Predictions of a model fitted to DFT (not first-principles results):

Within ML-r²SCAN, Th₁₀Zr₅Ni₂N₁₅ (No. 67) is found to have an estimated electronic band gap of 0.00 eV. CaLaZn (I4mm) was studied in ML-r²SCAN, where its estimated electronic band gap equals 0.00 eV. Sn₁₇W₃O₃₃ (No. 1) was studied in ML-r2SCAN+U, where its estimated electronic band gap equals 1.25 eV. HfV₂Cu₉As₅ (No. 123) was studied in ML-r²SCAN, where its estimated electronic band gap equals 0.00 eV. Within ML-r2SCAN+D4, TaAl₂W₄N₉ (No. 162) is found to have an estimated electronic band gap of 0.05 eV. Ga5Pd6Bi (Cmmm) was studied in ML-r²SCAN, where its estimated electronic band gap equals 0.00 eV. Y4Pd7Sb6 (Im-3m) was studied in ML-r²SCAN, where its estimated electronic band gap equals 0.00 eV. Within ML-r2SCAN+rVV10, RaGa₂I₂Cl₂ (No. 12) is found to have an estimated electronic band gap of 2.85 eV.